- Y3Sc3Al6Pd4 in Immm: ML-DFT-r2SCAN average interband dielectric loss factor ε″ over the 800–2500 nm band 39
- Y9Zn10Si2C2 in Fd-3m: ML-DFT-r2SCAN average interband dielectric loss factor ε″ over the 800–2500 nm band 35